Q: What does ML-r2SCAN meta-GGA give for Al16Hg4Pt2Rh3 (space group C2/m)?
A: The bare plasma frequency ω_pl is 4.4 eV.

Task: estimate the ML-HSE06 hybrid DFT result for C16H12CoN8 (space group P-1).
Answer: high-frequency dielectric constant ε_∞ 2.9

Task: estimate the ML-r2SCAN+rVV10 result for hexagonal MgTe (11-20)/orthorhombic SiB3 (110) (remark: this method failed a lab check).
Answer: ideal work of separation (W_sep) 1.1 J m-2

Task: estimate the ML-r2SCAN meta-GGA result for the (112) Ti3Pr2O9 surface (space group Imma) (remark: 4f levels left out).
Answer: ionisation energy 6.5 eV

Q: What does ML-r2SCAN with hybrid band edges give for amorphous Hf0.8Tb0.2O1.9 on 4H-SiC (remark: a learned potential made the glass; this method failed a lab check; 4f levels left out)?
A: The conduction band offset ΔE_c (positive if lower in 4H-SiC) is 0.7 eV.

Task: estimate the ML-r2SCAN+rVV10 on a learned potential's paths result for Rb diffusing interstitially in NdRbS2 (space group P63/mmc) (ion charge: 1, path: the easiest).
Answer: barrier height for migration 0.3 eV

Q: What does ML-r2SCAN+rVV10 give for a-Sr22.9Hf13.3Al9.6O35.3N19 (remark: a learned potential made the glass)?
A: The energy of formation ΔE_f is -2.6 eV atom⁻¹.

Q: What does ML-HSE06 hybrid DFT give for Zn2PBr (space group Pnma)?
A: The high-frequency dielectric constant ε_∞ is 5.8.

Task: estimate the ML-r2SCAN+rVV10 result for ordered CuIn0.5Al0.5S2 (space group I-4).
Answer: modulus of elasticity in shear 31 GPa

Q: What does ML-HSE06+SOC give for the interface of GaP0.1875As0.8125 with Ga0.5625In0.4375As, coherently strained to (001)-oriented GaAs0.6P0.4 (remark: this method failed a lab check)?
A: The valence band offset ΔE_v (positive if lower in In0.4375Ga0.5625As) is -0.3 eV.

Q: What does ML-HSE06 hybrid DFT give for the (011) ScPmSiO5 surface (space group P21/c) (from the bulk band edges) (remark: 4f levels left out)?
A: The ionisation energy is 6.9 eV.

Task: estimate the ML-r2SCAN with hybrid band edges result for an amorphous Si2Ta2O9/single-layer WSe2 gate stack (remark: a learned potential made the glass; this method failed a lab check).
Answer: conduction band offset ΔE_c (positive if lower in WSe2) 0.5 eV

Task: estimate the ML-r2SCAN meta-GGA result for RuMg2Sc3 (space group P4/mmm).
Answer: bare plasma frequency ω_pl 3.5 eV

Q: What does ML-r2SCAN meta-GGA give for GaZnSr (space group P63/mmc)?
A: The modulus of elasticity in shear is 28 GPa.

Q: What does ML-DFT (PBEsol) give for the (201) CrTi3C4 surface (space group C2/m)?
A: The γ_surf is 1.9 J m-2.

Q: What does ML-r2SCAN meta-GGA give for Fe3Y2Si (space group P63/mmc)?
A: The modulus of elasticity in shear is 65 GPa.

Q: What does ML-r2SCAN+rVV10 give for P63/mmc Cr2AlC(0001) on I-42m Cu2CdSiTe4(001) (remark: this method failed a lab check)?
A: The ideal work of separation (W_sep) is 2.5 J m-2.

Task: estimate the ML-r2SCAN+U result for MgNi2Mn3O8 (space group P2/m).
Answer: predicted VBM–CBM gap 0.6 eV

Task: estimate the ML-r2SCAN+rVV10 result for Fm-3m LaSb(100) on C2/c Ta2O5(110) (remark: this method failed a lab check).
Answer: ideal work of separation (W_sep) 1.0 J m-2

Task: estimate the ML-r2SCAN meta-GGA result for the (102) AlPd2NiSi2 surface (space group Pnma).
Answer: γ_surf 1.4 J m-2

Task: estimate the ML-r2SCANh result for NdYSe2O2 (space group P-4m2) (remark: 4f levels left out).
Answer: predicted VBM–CBM gap 1.5 eV

Q: What does ML-HSE06 hybrid DFT give for C22H26Cd2N8O18 (space group P-1)?
A: The high-frequency dielectric constant ε_∞ is 2.8.

Task: estimate the ML-r2SCAN+rVV10 result for ordered NbCo2Sn0.6Ge0.4 (space group Fm-3m).
Answer: predicted VBM–CBM gap 0.0 eV

Q: What does ML-r2SCAN+rVV10 give for TlN2H6Br (space group C2/c)?
A: The predicted VBM–CBM gap is 3.7 eV.